Estimates, from a fitted model

Columns: ML-estimated band gap [eV]; ML-estimated thermal conductivity [W/m·K]; ML-estimated volume per atom [Å³]
Fe2I2SSe (space group Pnma, No. 62) = 1.37, 1.96, 26.3
Sr2ZnSbP = 0.97, 1.30, 28.8
TiBa2O3F2 = 3.49, 2.13, 16.07
CdSr2Se3 = 2.58, 1.19, 28.2
Tl3Ta0.8P0.2S4 = 2.17, 0.356, 27.5
Ga3As0.5Sb0.5Te3 = 1.00, 1.69, 29.0
Rb1.8K0.2ZrCl4Br2 = 3.73, 0.62, 31.1
WKCs2F6 = 3.58, 1.05, 19.54
GaGdCd2Te5 = 1.24, 0.77, 31.1
GdFe3B3.7Y0.3O12 = 2.64, 5.2, 10.05
PTl3S3 = 2.02, 0.451, 26.1
CaSnAs2O8 = 4.10, 4.32, 13.34
Ce1.25La0.75ClCN3 = 2.83, 3.01, 17.20
LuYbSe3 = 1.49, 1.38, 25.5
KSrPPt3S10 = 1.81, 1.85, 23.2
CaTi3.96Cu3Sn0.04O12 = 1.62, 3.16, 10.07